- Fm-3m Pt(110) on Cmcm Sr2Ta2O7(010), fit 2: ML-r2SCAN+rVV10 (remark: this method failed a lab check) work of separation 1.18 J m-2
- Pbam Ca2SnO4(010) on I4/mmm Ba2ZrS4(001): ML-r2SCAN+rVV10 (remark: this method failed a lab check) work of separation 1.14 J m-2
- BaO2H2(001) [P21/c]/ZnO(0001)A [P63mc]: ML-r2SCAN+rVV10 (remark: this method failed a lab check) work of separation 1.54 J m-2
- Fd-3m Bi2Sn2O7(110) on P3121 GeO2(10-10): ML-r2SCAN+rVV10 (remark: this method failed a lab check) work of separation 1.55 J m-2
- P4/nmm SnO(001) on I-42d CuGaTe2(103): ML-r2SCAN+rVV10 (remark: this method failed a lab check) work of separation 0.35 J m-2
- TaN(10-11) [P-6m2]/YScO3(001) [Pnma]: ML-r2SCAN+rVV10 (remark: this method failed a lab check) work of separation 3.00 J m-2
- Pmmn Cu3Al(100) on Fm-3m MnO(100): ML-r2SCAN+rVV10 (remark: this method failed a lab check) work of separation 1.36 J m-2
- PdHg(110) [P4/mmm]/NiFe2O4(100) [Imma] [spinel (110)]: ML-r2SCAN+rVV10 (remark: this method failed a lab check) work of separation 1.30 J m-2
- Pd16S7(110) [I-43m]/SrCl2(110) [Fm-3m]: ML-r2SCAN+rVV10 (remark: this method failed a lab check) work of separation 0.84 J m-2
- P-4m2 InGaP2(112) [zincblende (110)] on P3221 SiO2(01-11): ML-r2SCAN+rVV10 (remark: this method failed a lab check) work of separation 1.00 J m-2
- Cu3VS4(110) [P-43m]/LaAlO3(10-14) [R-3c]: ML-r2SCAN+rVV10 (remark: this method failed a lab check) work of separation 1.05 J m-2
- LaAlO3(110) [Pm-3m]/Zn2SnO4(010) [Imma] [spinel (110)]: ML-r2SCAN+rVV10 (remark: this method failed a lab check) work of separation 2.16 J m-2
- Ni(111) [Fm-3m]/Ta(110) [Im-3m], fit 4: ML-r2SCAN+rVV10 (remark: this method failed a lab check) work of separation 5.30 J m-2
- NaTmS2(10-14) [R-3m]/CsPbBr3(010) [Pnma]: ML-r2SCAN+rVV10 (remark: this method failed a lab check) work of separation 0.63 J m-2
- NaH(100) [Fm-3m]/ZrO2(001) [P42/nmc]: ML-r2SCAN+rVV10 (remark: this method failed a lab check) work of separation 0.67 J m-2
- BaO(100) [Fm-3m]/HfO2(111) [Fm-3m]: ML-r2SCAN+rVV10 (remark: this method failed a lab check) work of separation 0.54 J m-2
- Fd-3m SrPd2(111) on R-3m KLaO2(0001): ML-r2SCAN+rVV10 (remark: this method failed a lab check) work of separation 0.92 J m-2
- Al(100) [Fm-3m]/BaAgSb(0001) [P63/mmc], fit 2: ML-r2SCAN+rVV10 (remark: this method failed a lab check) work of separation 0.65 J m-2
- Pd13Te3(111) [Fd-3m]/MgAu(100) [Pm-3m]: ML-r2SCAN+rVV10 (remark: this method failed a lab check) work of separation 3.01 J m-2
- KF(100) [Fm-3m]/SiC2N4(100) [Pn-3m]: ML-r2SCAN+rVV10 (remark: this method failed a lab check) work of separation 0.49 J m-2
- Pm-3m Mg3NF3(100) on Fm-3m PbTe(100): ML-r2SCAN+rVV10 (remark: this method failed a lab check) work of separation 0.52 J m-2
- Fddd RuAl2(111) on I-42d CuInSe2(101): ML-r2SCAN+rVV10 (remark: this method failed a lab check) work of separation 1.53 J m-2
- InSb(100) [F-43m]/LaSeF(0001) [P63/mmc]: ML-r2SCAN+rVV10 (remark: this method failed a lab check) work of separation 0.64 J m-2
- GeTe(100) [Fm-3m]/SrCO3(100) [Pnma]: ML-r2SCAN+rVV10 (remark: this method failed a lab check) work of separation 0.39 J m-2